Estimates, from a fitted model

# ML-estimated band gap energy [eV]; ML-estimated volume per atom [Å³ per atom]; ML-estimated hardness [GPa]
SrGd2NiO5, 2.60, 13.42, 7.1
K1.98Na0.02Zn5As4, 1.07, 22.4, 2.52
In2FeS3.7Se0.3 (Fd-3m), 1.39, 22.0, 3.06
ZnS0.9Te0.1, 3.17, 20.5, 2.04
Ag3SBr0.22I0.78, 1.03, 23.2, 0.56
SrDy2CuS5, 2.00, 21.8, 3.46
Sm4In(SbI5)2 (Pbcm), 1.35, 38.4, 1.38
Cs6Ca3Sc6MnSe16, 1.92, 29.5, 2.14
K3Pr3Zn3Fe4Te15, 0.59, 30.4, 1.49
Mg0.08Al2Fe0.92O4, 3.29, 9.68, 12.8
VS1.9Se0.1, 0.52, 17.60, 2.91
ordered Ca0.75Ba0.25Te, 3.33, 34.7, 1.65
RbCd4P3, 1.06, 24.9, 2.08
Fe3Ho4S15Sb3, 0.92, 21.8, 2.57
BiAgOSe0.1S0.9, 1.38, 18.11, 1.20
CsTb9(Hg2Se9)2, 1.51, 27.8, 2.04
ordered CaTe0.5Se0.5, 3.76, 29.0, 1.89
Ca2ScClO3, 5.60, 15.15, 4.03
O2Ge0.51Si0.49S3, 3.50, 20.7, 2.51
Tl3AsSe2.2S0.8, 1.38, 27.9, 0.51
Cs2Sn2F3I3, 2.62, 34.0, 0.93
K3Yb0.25Y0.75F6, 6.41, 18.82, 1.60
Dy9Cr4W3I9O24, 2.01, 18.82, 5.2
GaP0.99Bi0.01, 2.20, 20.4, 8.8